Estimates only: a machine-learned model predicted what each named method would give, and no value below is a calculation or measurement. Some random noise has been added.

For the impurity-modified work of separation for a layer of Cu(111) on a substrate of N-terminated tungsten carbide-type TaN(10-12) with 3.9 atoms/nm² of N sandwiched between them (remark: this method has passed no lab check, and failed one on pairs that react), the ML-estimated r²SCAN+rVV10 value is 1.55 J m⁻².
Property: association energy (neutral pair from neutral constituents, > 0 is attractive); system: a complex of Au on a lattice site and Be on a lattice site in α-germanium; ML-estimated HSE value: 0.8 eV.
For the F_i defect located at the Ge(111)/Zr₂Si boundary (remark: an idealized interface), the interface segregation energy at the ML-estimated r²SCAN level of theory is about -3.2 eV.
Q: What is the ML-estimated HSE binding energy (positive if they attract) (between neutral defects) for Li on Si's site next to interstitial Ag in diamond cubic Si (Fd-3m)? A: about 3.6 eV.
What does ML-estimated r²SCAN give for the segregation energy (minimum dopant energy over interface sites minus its energy within the semiconductor) of a single Te atom replacing Si at the junction of Rh and Si(111) (remark: an idealized interface)? -1.9 eV.
Turning to the F_O-W_i associate in C-type yttrium(III) oxide, the ML-estimated HSE association energy (neutral defects, positive if bound) amounts to -0.72 eV.
Modelling an interface holding B at an areal density of 2.2 nm^-2 between Ni(001) and tetragonal zirconia-type HfO₂(101) (remark: not checked against measurements) with ML-estimated r²SCAN, one finds that the relaxed interfacial work of separation is 1.1 J m⁻².
Property: binding energy of the added interstitial; system: one N atom in an interstitial position added to a vacancy whose nearest neighbours include two S in diamond-cubic Ge (Fd-3m) (remark: all defects neutral); ML-estimated HSE value: 2.0 eV.
Method: ML-estimated HSE; property: incremental interstitial binding energy; structure: the complex formed when an interstitial Au atom joins a complex of one vacancy and three Sn on adjoining lattice sites in diamond cubic silicon (remark: all defects neutral); value: 3.6 eV.
ML-estimated r²SCAN+rVV10 | Cd(0001) on B-terminated AlB₂(0001) with a sheet density of 9.2e14 S atoms per cm² between them (remark: this method has passed no lab check, and failed one on pairs that react) | work of separation after relaxation | 0.4 J m⁻²
ML-estimated HSE predicts the E_b for neutral pair from neutral constituents (positive means attraction) for S on N's site next to Zr on B's site in h-BN (P63/mmc) to be 2.64 eV.
